Cu2Pd in I4/mmm was studied in ML-PBEsol + spin-orbit coupling, where its bulk resistivity at room temperature equals 2.59 uOhm cm.
Mg2Tl in P-62m was studied in ML-PBEsol + spin-orbit coupling, where its bulk resistivity at room temperature equals 23.1 uOhm cm.
tetragonal GaAg4Pt2 in I4/mmm was studied in ML-r²SCAN, where its bulk resistivity at room temperature equals 5.1 uOhm cm.
Y12TiCo3Ru6Au3 in P3 was studied in ML-PBEsol, where its bulk resistivity at room temperature equals 57 uOhm cm.
Within ML-r²SCAN, monoclinic Pd6NiSb in C2/m is found to have a bulk resistivity at room temperature of 16.2 uOhm cm.
hexagonal In3NiLa8 in P6_3mc was studied in ML-PBEsol, where its bulk resistivity at room temperature equals 291 uOhm cm.
Within ML-r²SCAN, trigonal Ga2V20Si14Ge in P-31m is found to have a bulk resistivity at room temperature of 68 uOhm cm.
Within ML-r²SCAN, Nd4Sb3 in I-43d is found to have a bulk resistivity at room temperature of 147 uOhm cm.
Within ML-r²SCAN, orthorhombic Ag3CuSb4 in Pnnm is found to have a bulk resistivity at room temperature of 23.1 uOhm cm.
Within ML-r²SCAN, tetragonal Zr5GeB2 in I4/mcm is found to have a bulk resistivity at room temperature of 91 uOhm cm.
Within ML-r²SCAN, monoclinic Bi2Hf6Ba6PS11 in Pm is found to have a bulk resistivity at room temperature of 71 uOhm cm.
cubic Ta8CaSrNa6O24 in Im-3 was studied in ML-r²SCAN, where its bulk resistivity at room temperature equals 21.5 uOhm cm.
cubic Fe4WHf in F-43m was studied in ML-r²SCAN, where its bulk resistivity at room temperature equals 45.8 uOhm cm.
monoclinic Ga8Cu3Y3 in C2/m was studied in ML-PBEsol, where its bulk resistivity at room temperature equals 28.7 uOhm cm.
Within ML-r²SCAN, hexagonal TaTiB4 in P6/mmm is found to have a bulk resistivity at room temperature of 7.2 uOhm cm.
Within ML-r²SCAN, cubic PdSbS in P2_13 is found to have a bulk resistivity at room temperature of 49 uOhm cm.